Neural-network predictions for possibly hypothetical materials (not calculations).

Compound & Symmetry & Theory & Highest electromechanical coupling constant K² (thickness mode) [%] \\
\hline
SnPdTeO$_6$ & P312 & ML-r²SCAN+U and HSE06 & 0.22 \\
Ba$_2$SnOF$_6$ & Cc & ML-r2SCAN meta-GGA & 0.72 \\
InGaCoF$_6$ & C2 & ML-r²SCAN+U and HSE06 & 0.38 \\
Ag$_2$ZnSnSeS$_3$ & Cm & ML-r²SCAN+rVV10 and r²SCAN & 1.06 \\
Mg$_4$OSe$_2$S & I-42m & ML-r2SCAN meta-GGA & 2.15 \\
ordered Mg$_{0.5}$Cd$_{0.5}$Se & Cm & ML-r²SCAN+rVV10 and r²SCAN & 1.37 \\
Ca5OSe4 & I4 & ML-r²SCAN+rVV10 and r²SCAN & 2.02 \\
InAlCrF$_6$ & C2 & ML-r²SCAN+U and HSE06 & 2.59 \\
KZnAlS$_3$ & Cc & ML-r²SCAN+rVV10 and r²SCAN & 1.57 \\
ordered CaTe$_{0.75}$Se$_{0.25}$ & P-4m2 & ML-r²SCAN+rVV10 and r²SCAN & 1.14 \\
BaRh$_2$SnO$_6$ & R3 & ML-r2SCAN meta-GGA & 1.98 \\
B$_3$YFe$_4$O$_{12}$ & P3m1 & ML-r²SCAN+U and HSE06 & 1.78 \\
Bi$_2$Se$_2$O & R3m & ML-r²SCAN+rVV10 and r²SCAN & 7.40 \\
Hf$_2$RhPd$_4$Sb$_4$ & I-42m & ML-r2SCAN meta-GGA & 0.07 \\
ordered CuGe$_{0.5}$Si$_{0.5}$Se$_{0.5}$S$_{1.5}$ & Cm & ML-r2SCAN meta-GGA & 0.31 \\
Li$_2$ZrTeO$_6$ & Pnn2 & ML-r2SCAN meta-GGA & 1.18 \\
BaAg$_2$SnSe$_4$ & Ama2 & ML-r²SCAN+rVV10 and r²SCAN & 0.61 \\
Hg$_3$SeS$_2$ & Cc & ML-r2SCAN meta-GGA & 1.79 \\
RbCa$_2$(BO$_3$)Cl$_2$ & R32 & ML-r2SCAN meta-GGA & 0.23 \\
CaHf$_4$O$_9$ & C2 & ML-r2SCAN meta-GGA & 2.50 \\
Bi5Si2O12 & C2 & ML-r²SCAN+U and HSE06 & 9.75 \\
KCoRhF$_6$ & P312 & ML-r²SCAN+U and HSE06 & 0.18 \\
ZrInSn & F-43m & ML-r2SCAN meta-GGA & 0.63 \\
Ag$_2$ZnSiTeS$_3$ & Cm & ML-r²SCAN+rVV10 and r²SCAN & 0.86 \\
Na$_3$Sr$_3$GaP$_4$ & P6$_3$mc & ML-r2SCAN meta-GGA & 1.10 \\
Li$_2$FeSiTe$_4$ & Pmn2$_1$ & ML-r²SCAN+U and HSE06 & 0.32 \\
ordered CuIn$_{0.75}$Al$_{0.25}$Se$_2$ & P1 & ML-r2SCAN meta-GGA & 0.11 \\
Cd$_2$HgS$_2$O & I4 & ML-r²SCAN+rVV10 and r²SCAN & 4.69 \\
ordered ZnGeSb$_{1.5}$P$_{0.5}$ & C2 & ML-r²SCAN+rVV10 and r²SCAN & 0.19 \\
PbBiFeHfO6 & R3 & ML-r²SCAN+U and HSE06 & 30.92 \\
ReH$_6$CN$_3$O$_4$ & P2$_1$ & ML-r²SCAN+rVV10 and r²SCAN & 1.46 \\